Estimated by a model fitted to DFT

P63/mmc Zr(10-10) on R-3 CaSnO3(01-12) by surrogate r2SCAN+rVV10 (remark: this method failed a lab check: work of separation) -> work of separation W_sep 3.4 J m⁻²
hafnium triselenide (101) with an arsenic telluride (001) overlayer by surrogate r2SCAN+rVV10 -> work of separation W_sep 0.33 J m⁻²
Zr3GeO8(001) with a Sr3SiO(010) overlayer by surrogate r2SCAN+rVV10 -> work of separation W_sep 1.55 J m⁻²
Pnma Ba3GeO(010) on I41/a CaWO4(001) by surrogate r2SCAN+rVV10 -> work of separation W_sep 0.93 J m⁻²
Al(111) on Ti-ended Ti2AlN(0001) (211 MAX structure) by surrogate r2SCAN+rVV10 (remark: this method has passed no lab check, and failed one on pairs that react) -> work of separation W_sep 3.99 J m⁻²
P63/mmc Ru(10-11) on R-3m Sb2Te2Se(0001) by surrogate r2SCAN+rVV10 (remark: this method failed a lab check: work of separation) -> work of separation W_sep 2.14 J m⁻²
tantalum nitride (10-10) [P-62m] with a V2B3(010) overlayer by surrogate r2SCAN+rVV10 -> work of separation W_sep 5.33 J m⁻²
potassium magnesium hydride (110) with a β-Co(100) overlayer by surrogate r2SCAN+rVV10 (remark: this method failed a lab check: work of separation) -> work of separation W_sep 1.56 J m⁻²
F-43m GaSb(100) on I4/mmm Ba2SnO4(001) by surrogate r2SCAN+rVV10 -> work of separation W_sep 1.02 J m⁻²
BaMg2P2(10-11) with a vanadium monoboride (010) overlayer by surrogate r2SCAN+rVV10 (remark: this method failed a lab check: work of separation) -> work of separation W_sep 1.58 J m⁻²
BaAgP(10-10) with a FeAl3Si2(110) overlayer by surrogate r2SCAN+rVV10 (remark: this method failed a lab check: work of separation) -> work of separation W_sep 1.18 J m⁻²
CuBSe2(110) with a dititanium oxide (0001) overlayer by surrogate r2SCAN+rVV10 (remark: this method failed a lab check: work of separation) -> work of separation W_sep 2.9 J m⁻²
cubic carbon(100) with a tantalum nitride (10-10) [P-6m2] overlayer by surrogate r2SCAN+rVV10 (remark: this method failed a lab check: work of separation) -> work of separation W_sep 2.99 J m⁻²
P6/mmm HfB2(10-11) on P42/nmc HfO2(100) by surrogate r2SCAN+rVV10 (remark: this method failed a lab check: work of separation) -> work of separation W_sep 1.99 J m⁻²
Fd-3m Si(111) on I41/a CaWO4(112) by surrogate r2SCAN+rVV10 -> work of separation W_sep 1.17 J m⁻²
bismuth(0001) in contact with Sr-terminated cubic perovskite-structured strontium molybdate(IV) (001) by surrogate r2SCAN+rVV10 (remark: this method has passed no lab check, and failed one on pairs that react) -> work of separation W_sep 0.71 J m⁻²